According to ML-r2SCAN, tetragonal Zn32PoO16S15 (I-4, no. 82) has a bulk modulus of 102 GPa.
According to ML-r²SCAN+rVV10, orthorhombic Ti8V2Zn13Rh (Amm2, no. 38) has a bulk modulus of 124 GPa.